# Output of a DFT surrogate for possibly hypothetical materials (not calculations)

With ML-r2SCAN+rVV10, we obtain for intermetallic LuIn2La4 (No. 66) a cohesive energy of 4.22 eV/atom.

Calculations on NbAu2Zn3 (Cmmm) with ML-DFT-r2SCAN yield a sunlight absorbed by an opaque piece of 41.6 %.

With ML-r2SCAN+rVV10, we obtain for La4GeBiTe5As4 (P2/m) a reflectance (633 nm) of 43.4 %.

With ML-r2SCAN+U+rVV10, we obtain for CaCo4(TeO3)4F2 (No. 1) a distance to the next valence band of its spin of 0.033 eV.

With ML-r2SCAN+rVV10, we obtain for Ti6H16N6NiS2 (No. 2) a predicted least direct gap of 0.87 eV.

With ML-DFT-r2SCAN, we obtain for ThCo2Si2 (I4/mmm) a universal anisotropy index of 0.249.

Calculations on Zr2ReZn (P4/mmm) with ML-DFT-r2SCAN yield a reflectance (650 nm) of 50.7 %.

With ML-DFT-r2SCAN, we obtain for Rh4Au12CN (Immm) a colour CIELAB (L*) of 81.0.

Calculations on GdTl2ReAg2BiO9 (No. 164) with ML-DFT-r2SCAN yield a hole mass (along c) of 2.23 m_e.

With ML-DFT-r2SCAN, we obtain for Ti2NiAl4Si2 (titanium nickel aluminum silicide) (No. 139) a daylight through a 10 nm film of 25.9 %.

Calculations on Cs2Ca3Tl4Ru3F32 (No. 148) with ML-DFT-r2SCAN yield a hole mass (along c) of 28.6 m_e.

With ML-r2SCAN+rVV10, we obtain for La3GaTe6 (lanthanum gallium telluride) (No. 36) a distance to the next conduction band of 0.10 eV.